# Estimates from a network trained on simulations for real and hypothetical materials (not first-principles results)

[ML-HSE06] tetragonal Y2O2Te (I4/mmm, No. 139), Mg-on-Y substitution (remark: further charges may be stable): (+1/0) defect level above the top of the valence band = 0.01 eV
[ML-r²SCAN] rhombohedral Zr2MnIr3 (R-3m, No. 166), (01-12)-oriented surface: ΔE_CO* (r2SCAN) = -2.80 eV
[ML-r2SCAN+rVV10] arsenene monolayer contacted by 1T-TaSe2: work of adhesion W_adh for rigid separation = 0.28 J/m^2
[ML-r²SCAN] monoclinic Sm2ReBi2O8 (P21, No. 4): static dielectric constant = 25.8
[ML-r2SCAN+rVV10] monolayer WSSe (Se side down) on TiS2: work of adhesion W_adh for rigid separation = 0.30 J/m^2
[ML-r2SCAN+rVV10] Ge41Hf9S29Te21 glass (remark: a learned potential made the glass): tensile modulus = 34.5 GPa
[ML-r2SCAN with HSE06 band edges] monoclinic Sc2Ge2O7 (C2/c, No. 15), Mg-on-Ge substitution, in the growth that favours it most (remark: further charges may be stable): ΔHf (EF = E_VBM + Eg/2) = 1.95 eV
[ML-r2SCAN+U] tetragonal LaTl4ZnCr5Cu2O19 (P42/m, No. 84): G-modulus = 77 GPa
[ML-r²SCAN] tetragonal RaZn2O4 (I41/a, No. 88): r2SCAN-calculated ε_inf = 4.51
[ML-HSE06] NbTe3I (C2/c): predicted band gap = 0.93 eV
[ML-r²SCAN] ZrSn2Mg6 (P6/mmm): predicted band gap = 0.00 eV
[ML-r2SCAN with HSE06 band edges] orthorhombic Mg2NbN3 (Cmc21, No. 36), N monovacancy, in the growth that favours it most (remark: further charges may be stable): ΔHf (EF = E_VBM + Eg/2) = 1.18 eV
[ML-r2SCAN with HSE06 band edges] monoclinic Pr2(HPO3)3·H2O (P21/c, No. 14), Zn-on-Pr substitution (remark: further charges may be stable; 4f levels left out): (0/-1) defect level above the top of the valence band = 1.90 eV
[ML-r2SCAN+rVV10] monoclinic ZnTeO3·H2O (P21/c, No. 14) (remark: without LO-TO splitting): ω_max(Γ) = 3490 cm⁻¹
[ML-r²SCAN] tetragonal SnWO4 (I41/amd, No. 141): average lattice thermal conductivity κL at 300 K without isotope scattering (Boltzmann transport equation, r2SCAN) = 1.15 W/m·K
[ML-r2SCAN+rVV10 with HSE06 band edges] PtSe2 monolayer contacted by PtTe (remark: this method failed a lab check): ΦBn = 0.84 eV
[ML-r2SCAN+rVV10] ZrO2-Bi2O3-Nb2O5-TeO2 glass (16 mol% Bi2O3, 14.1 mol% TeO2 and 12.2 mol% Nb2O5, balance ZrO2) (remark: a learned potential made the glass): mass per unit volume = 6.03 g/cc
[ML-r²SCAN] orthorhombic Ca2YMoS5N (Cmc21, No. 36), (110)-oriented surface: VBM depth below vacuum = 5.97 eV
[ML-r²SCAN] cubic ZrCoZnIn (F-43m, No. 216): predicted band gap = 0.00 eV
[an ML model of a learned potential] amorphous SiO2-SrO-La2O3 (molar ratio 87.3:11.2:1.5): density (d) = 2.58 g/cc
[ML-r2SCAN with HSE06 band edges] LaSe/4H-SiC(0001) interface (remark: this method failed a lab check): ΦBn = 0.93 eV
[ML-HSE06] trigonal Cu2ScGaO4 (P-3m1, No. 164), H interstitial defect (remark: further charges may be stable): (+1/0) defect level above the top of the valence band = 0.89 eV
[ML-r²SCAN] orthorhombic Na5Ni5Al8Se24 (Amm2, No. 38), (100)-oriented surface: workfunction = 4.91 eV
[ML-r2SCAN+rVV10] InBiS3 (Pnma), (100) surface: VBM depth below vacuum = 6.15 eV